Estimated by a model fitted to DFT

Within ML-estimated HSE06, a nearest-neighbor pair of iron substituting for aluminum and beryllium substituting for aluminum in wurtzite AlN is found to have a binding energy (positive if they attract) (Be_Al(0) + Fe_Al(+1) → Be_Al–Fe_Al(+1)) of 0.14 eV.

Within surrogate HSE06, the nearest-neighbour pair of a single Lu atom replacing Ge and the O interstitial in diamond-cubic Ge (Fd-3m) is found to have a neutral complex dissociation energy of 0.5 eV.

Mg substituting for Si as a nearest neighbour of a single S atom replacing C in 4H-SiC was studied in estimated HSE06, where its defect-pair binding energy for Mg_Si(-2) + S_C(+2) → Mg_Si–S_C(0) equals 2.67 eV.

Within ML-estimated HSE06, Re occupying one Sn site and the Si_Sn substitutional defect on neighbouring sites in tetragonal SnO is found to have a binding energy (positive if they attract) (Fermi level at the valence band's top) of 0.14 eV.